formula	functional	areal energy density of the interface [J/m²]
Hf2Ga/InAlP2(110) interface	ML-r2SCAN meta-GGA	0.0
ZrCr2/Cd2SeTe(001) interface	ML-r2SCAN meta-GGA	0.0
InGe2/Ga2AsP(110) interface	ML-r2SCAN meta-GGA	0.5
ZrCr2 on AlP(110)	ML-r2SCAN meta-GGA	0.2